According to ML-r2SCAN+U, with HSE06's ε∞, Ni5O9 in P-1 has a static dielectric constant κ of 11.6.
At the ML-r2SCAN and r2SCAN+rVV10 level, GeSb16Te6S22 in Pc shows a static dielectric constant κ of 75.
At the ML-r2SCAN and r2SCAN+rVV10 level, Ga4Mg4SbAs3S4 in R3 shows a static dielectric constant κ of 9.7.
At the ML-r2SCAN and r2SCAN+rVV10 level, SmCsGeSe4 in P212121 shows a static dielectric constant κ of 9.7.
At the ML-r2SCANh level, SnBe2SiSb4 in P-1 shows a static dielectric constant κ of 13.4.
At the ML-r2SCAN and r2SCAN+rVV10 level, Rb2H2Se in R3 shows a static dielectric constant κ of 5.91.
At the ML-r2SCAN+U and HSE06 level, MnZnGe2O6 in R3c shows a static dielectric constant κ of 12.9.
At the ML-r2SCAN and r2SCAN+rVV10 level, Zn3NaK2As3 in P4/nmm shows a static dielectric constant κ of 14.9.
At the ML-HSE06 level, SnThO4 in I41/a shows a static dielectric constant κ of 21.0.
At the ML-r2SCAN level, ZnMgCs4F8 in R3m shows a static dielectric constant κ of 7.9.
According to ML-r2SCAN and r2SCAN+rVV10, SnBr2 in P-3m1 has a static dielectric constant κ of 31.3.
According to ML-r2SCAN and r2SCAN+rVV10, ZnInGaS4 in I-4 has a static dielectric constant κ of 8.7.